# Values estimated by a neural network for real and hypothetical materials (not simulated directly)

Calculations on antisite As on the Lu sublattice in cubic Gd9Lu3Ga4As16 in P-43m (in the growth that favours it most) with ML-r2SCAN+rVV10 with HSE06 band edges (remark: further charges may be stable) yield a defect formation enthalpy with the Fermi energy at midgap of 1.56 eV.
Calculations on O_Te in As2S2Te in P21 (in the growth that favours it most) with ML-r2SCAN+rVV10 with HSE06 band edges (remark: further charges may be stable) yield a defect formation enthalpy with the Fermi energy at midgap of 0.86 eV.
Calculations on Pd_i in La2O5Pd2 in P42/m (in the growth that favours it most) with ML-r2SCAN with HSE06 band edges (remark: further charges may be stable) yield a defect formation enthalpy with the Fermi energy at midgap of 3.38 eV.
With ML-r2SCAN+rVV10 with HSE06 band edges, we obtain for K_i in AcAs2KLi2 in P-3m1 (in the growth that favours it most) (remark: further charges may be stable) a defect formation enthalpy with the Fermi energy at midgap of 1.22 eV.
Calculations on Sb on P's site in SiP in C2/m (in the growth that favours it most) with ML-r2SCAN+rVV10 with HSE06 band edges (remark: further charges may be stable) yield a defect formation enthalpy with the Fermi energy at midgap of 0.15 eV.
With ML-r2SCAN+rVV10 with HSE06 band edges, we obtain for V_Hg in Cd2Hg2Te5Zn in I-4m2 (in the growth that favours it most) (remark: further charges may be stable) a defect formation enthalpy with the Fermi energy at midgap of 0.88 eV.
With ML-r2SCAN with HSE06 band edges, we obtain for Zn_Ti in Lu2O6TiZn in P21/c (in the growth that favours it most) (remark: further charges may be stable) a defect formation enthalpy with the Fermi energy at midgap of 0.09 eV.
Calculations on a vanadium-for-copper substitution in CuKLu2S4 in Cmcm with an ML model of the study of a defect (r2SCAN, against HSE06's band edges) (remark: further charges may be stable) yield a formation energy of the defect with the Fermi level at mid-gap, under growth conditions that favour it of 1.17 eV.
With ML-r2SCAN with HSE06 band edges, we obtain for P_Si in silicon in Pm-3n (in the growth that favours it most) (remark: further charges may be stable) a defect formation enthalpy with the Fermi energy at midgap of 0.29 eV.
Calculations on Sr on Sb's site in Ti2FePtSb2 in I-42d (in the growth that favours it most) with ML-r2SCAN with HSE06 band edges (remark: further charges may be stable) yield a defect formation enthalpy with the Fermi energy at midgap of 3.81 eV.
Calculations on O vacancy in Ba2NpO3N in Immm (in the growth that favours it most) with ML-r2SCAN with HSE06 band edges (remark: further charges may be stable) yield a defect formation enthalpy with the Fermi energy at midgap of 0.34 eV.
Calculations on V_Si in AgHgLiSe4Si in I-4 (in the growth that favours it most) with ML-r2SCAN with HSE06 band edges (remark: further charges may be stable) yield a defect formation enthalpy with the Fermi energy at midgap of 2.04 eV.